Substitutional Zn on the Ga site (Zn_Ga) in tetragonal LiMg2GaSe4 in I-42m was studied in ML-r2SCAN with HSE06 band edges (remark: further charges may be stable), where its (−/0) level relative to the valence band maximum equals 0.94 eV.

Within ML-r2SCAN+rVV10 with HSE06 band edges, trigonal AgScSe2(10-10) covered by orthorhombic Mg2SiO4(100) is found to have a hole barrier from Mg2SiO4 into AgScSe2 of -2.71 eV.

Within ML-r²SCAN, orthorhombic LiSiO(AsO4) in Pnma (at 300 kelvin) is found to have a monoisotopic lattice thermal conductivity of 4.1 W/m·K.

Within ML-r²SCAN, a-SiO2/(Mo,P)Ox/a-HfO2 (Mo:P = 75:25 in the interlayer) (remark: a learned potential made the glass; this method failed a lab check; the HfO2 is largely crystalline) is found to have a threshold voltage shift of -0.292 V.

Sr5Rh4Si10 in P4/mbm was studied in ML-GGA-PBEsol, where its resistivity ρ at 300 K equals 102 micro-ohm cm.

Within ML-r2SCAN+rVV10 with HSE06 band edges, the CoAl(110)/HfSiO4(100) (zircon structure) interface is found to have an electron injection barrier of 2.63 eV.

Within ML-r²SCAN, melt-quenched amorphous GeO2-Al2O3 (molar ratio 88.3:11.7) (remark: a learned potential made the glass) is found to have a static dielectric constant ε0 of 6.30.

Within ML-r²SCAN, a (102)-oriented monoclinic LiUS2 surface in Pm is found to have a r²SCAN adsorption energy of COOH of -1.30 eV.

Within ML-r2SCAN+rVV10, melt-quenched amorphous Ta34S30Se28Zn8 (remark: a learned potential made the glass) is found to have an E_form of -0.84 eV/atom.

A dilute La dopant in rhombohedral Sn in R-3m was studied in ML-r2SCAN+rVV10, where its ΔH_sol (elemental solute reference) equals -0.88 eV.

cubic GaN(110) with an α-SrBr2(110) overlayer was studied in ML-r2SCAN+rVV10 (remark: this method failed a lab check), where its work per unit area to separate the interface into two free surfaces equals 0.66 J/m^2.

a (100)-oriented triclinic Ni3Ir2Zn surface in P-1 was studied in an ML model of the study of adsorption in HSE06+D4 (starting from r2SCAN's structures), where its adsorption energy E_ads of CO calculated using HSE06 with the D4 dispersion correction equals -2.28 eV.

Within ML-r2SCAN+rVV10, monoclinic CsK2Lu3Se2O4 in Cc is found to have a CBM effective mass of 0.55 m_0.

hexagonal SrAg5(10-10) with a tetragonal MgSiAs2(001) overlayer was studied in ML-r2SCAN+rVV10 (remark: this method failed a lab check), where its work per unit area to separate the interface into two free surfaces equals 1.64 J/m^2.

a-Fe57B28Zr15 was studied in ML-r²SCAN (remark: a learned potential made the glass), where its density equals 6.99 g/cm3.

Sr3In4H12 in Im-3m was studied in ML-r²SCAN, where its shear modulus G equals 18.4 GPa.

Within ML-r2SCAN+rVV10 with HSE06 band edges, the Mo(111)–ML α-In2Se3 (tetrahedral In down) interface (remark: this method failed a lab check) is found to have an electron injection barrier of 0.39 eV.

Within ML-r2SCAN and r2SCAN+rVV10, trigonal BeGaSiP3 in P3 is found to have a static k value of 10.6.

TlMg2(OH)7 in C2/c was studied in ML-r²SCAN, where its hole mass equals 5.5 m_0.

monoclinic K5SnP3 in P2_1/c (temperature: 300) was studied in ML-r²SCAN, where its mean κ_lat at 300 K with no phonon–isotope scattering (r2SCAN phonon BTE) equals 0.53 W/m·K.

Within ML-r²SCAN, the neutral Ge vacancy (V_Ge) in tetragonal RuGe3 in I4/mmm (Ge-rich limit) is found to have a formation energy of 0.58 eV.

the interface of AgNbO3 with LaScO3 on a (001) LSAT substrate was studied in an ML model of a dielectric-dependent hybrid + SOC (remark: this method failed a lab check), where its electron barrier from AgNbO3 into LaScO3 equals 3.24 eV.

monoclinic C5H6FN3O3 in P2_1/m was studied in ML-r2SCAN+rVV10, where its hole mass equals 7.0 m_0.

Substitutional I on the Se site (I_Se) in orthorhombic Na2PtSe2 in Cmc2_1 was studied in ML-r2SCAN with HSE06 band edges (remark: further charges may be stable), where its (0/+) level relative to the valence band maximum equals 1.26 eV.